Within ML-DFT-r2SCAN, Ti3CrC4 in Pm-3m is found to have an intrinsic resistivity at 300 K of 38 μΩ-cm.
LaCo2AlO5 in P1 was studied in ML-r²SCAN+U, where its effective mass of a hole (m*h) equals 6 mₑ.
lanthanum scandium silver telluride (La₃ScAg₄Te₈) in C2/c was studied in ML-r²SCAN+rVV10, where its formation energy equals -1.1 eV/atom.
Within ML-DFT-r2SCAN, a neutral nitrogen vacancy defect in ScTi₂B₂N₂ in P6₃/mmc (N-rich regime) is found to have a formation energy E_f of 4.0 eV.
Within ML-HSE06 + SOC, the interface of InₓAl₁₋ₓAs (x = 0.4375) with AlₓGa₁₋ₓP (x = 0.8125), pseudomorphic on InP(001) (remark: this method failed a lab check) is found to have a conduction band discontinuity ΔEc (positive if higher in Al₀.₈₁₂₅Ga₀.₁₈₇₅P) of -0.3 eV.
A (112̄1) slab of Lu-In compound LuIn₅ in P6/mmm was studied in ML-DFT-r2SCAN, where its vacuum work function equals 4.0 eV.
crystalline Zr3AlC4 on amorphous Al2O3 was studied in ML-DFT-r2SCAN (remark: a learned potential made the glass; this method failed a lab check), where its EWF equals 3.5 eV.
Within ML-HSE06 + SOC, the interface of GaAs₁₋ₓPₓ (x = 0.0625) with AlP, pseudomorphic on ZnSe(110) (remark: this method failed a lab check) is found to have a conduction band discontinuity ΔEc (positive if higher in AlP) of -0.2 eV.